Estimates, from a fitted model

The ML-estimated volume per atom of F-43m SeAsRh is 16.21 Å³.
ML-estimated static dielectric constant ε(0) of LaK₀.₉₆CO₄Cl₀.₀₄ is 13.8 at RT.
Ho2Si2.17Ga0.5O3.83N3.5 features an ML-estimated mean atomic volume of 13.09 Å³.
K3NaCl4 is associated with an ML-estimated highest phonon frequency of 179 cm^-1.
Keep in mind that the ML-estimated band gap of K₀.₀₈Li₁.₉₂Cd₃Se₄O₁₂ is 4.9 eV.
OK so Ba0.6Ca0.4Dy2PdO5 has an ML-estimated energy gap of 2.7 eV.
Bear in mind that Nd₁.₈Hf₂Sm₀.₂O₇ has an ML-estimated band gap of 4.9 eV.
The ML-estimated Debye temperature θ_D of As₀.₃BaCu₂Sb₁.₇ [I4/mmm] is close to 240 K.
SeO is known to have a room-temperature ML-estimated bandgap of 3.02 eV.
"FeSO3F","ML-estimated atomic volume Ω","12.49 Å³"
It is well established that the ML-estimated volume per atom of GaTeBr7 is 34.0 Å³ per atom.
The reference value for the ML-estimated thermal conductivity of Au₅Tb₃O₁₂ is 5.6 W/m·K.
Panel (b): SmCsSe₂, room-temperature ML-estimated band gap 2.67 eV.
In CdMn₃GeAs₄, ML-estimated fundamental band gap is 0.9 electron-volts.
yeah VErS₄ has an ML-estimated second-order elastic constant C11 of 101 GPa
The ML-estimated fundamental band gap of TaCuS₂.₈Te₀.₂ equals 0.8 eV.